| compound | symmetry | case | functional | remark | (0/+1) donor level above the valence band [eV] |
|---|---|---|---|---|---|
| MgTe | P6_3mc, #186 | Te self-interstitial | ML-hybrid DFT (HSE06) | further charges may be stable | 0.58 |
| Sr2VN3 | C2/c, #15 | C at the N position | ML-DD-RSH-CAM | further charges may be stable | 0.67 |
| half-Heusler LiAlGe | - | Mg at the Li position | ML-hybrid DFT (HSE06) | further charges may be stable | 0.36 |
| CaCd7Al4As4S8 | Cm, #8 | Se at the As position | ML-hybrid DFT (HSE06) | further charges may be stable | 2.04 |
| Tb2Si2O7 | Fd-3m, #227 | As at the Si position | ML-DD-RSH-CAM | further charges may be stable; 4f levels left out | 5.11 |
| NaAgGeTeSe2 | Pmm2, #25 | Ag self-interstitial | ML-r²SCAN+rVV10 with HSE06 band edges | further charges may be stable | 0.62 |
| Ba2CaAl2P4 | C2/m, #12 | Er at the Ca position | ML-hybrid DFT (HSE06) | further charges may be stable; 4f levels left out | 1.00 |
| Sr2GaSbO6 | I4/m, #87 | Si at the Ga position | ML-r²SCAN with HSE06 band edges | further charges may be stable | 3.24 |
| CdInPSe | R3m | O on P's site | ML-hybrid DFT (HSE06) | further charges may be stable | 1.33 |
| ordered Ba0.5Ca0.5ZnOSe | P3m1, #156 | La at the Ba position | ML-r²SCAN with HSE06 band edges | further charges may be stable | 3.13 |
| triclinic Mg2B2O5 | - | C at the O position | ML-r²SCAN with HSE06 band edges | further charges may be stable | 2.19 |
| Ta2O5 | P2_1/m, #11 | O self-interstitial | ML-DD-RSH-CAM | further charges may be stable | 2.51 |
| KTbS2 | R-3m, #166 | missing S atom | ML-DD-RSH-CAM | further charges may be stable; 4f levels left out | 3.40 |
| HgS | F-43m, #216 | F at the S position | ML-hybrid DFT (HSE06) | further charges may be stable | 0.39 |
| GeNbSbO6 | P3, #143 | N at the O position | ML-hybrid DFT (HSE06) | further charges may be stable | 0.37 |
| CdSiAsP | I2_12_12_1, #24 | missing P atom | ML-DD-RSH-CAM | further charges may be stable | 0.65 |
| ZrAuIn | F-43m, #216 | Sn at the In position | ML-hybrid DFT (HSE06) | further charges may be stable | 0.61 |
| Ba5Ru2O9Cl2 | P6_3/mmc, #194 | missing O atom | ML-DD-RSH-CAM | further charges may be stable | 2.64 |
| NiCr2O7 | P2_1, #4 | Cr-on-Ni antisite | ML-r²SCAN with HSE06 band edges | further charges may be stable | 2.49 |
| ScN | Fm-3m, #225 | Zr at the Sc position | ML-hybrid DFT (HSE06) | further charges may be stable | 0.87 |
| BaCaZnAs2Se6 | C2/c, #15 | Ba-on-Zn antisite | ML-hybrid DFT (HSE06) | further charges may be stable | 0.32 |
| Ca3SiO | Pnma, #62 | missing O atom | ML-DD-RSH-CAM | further charges may be stable | 0.18 |
| Y2O2Se | I4/mmm, #139 | missing O atom | ML-r²SCAN with HSE06 band edges | further charges may be stable | 2.30 |
| SiS2 | P2_1/c, #14 | P at the Si position | ML-r²SCAN with HSE06 band edges | further charges may be stable | 2.50 |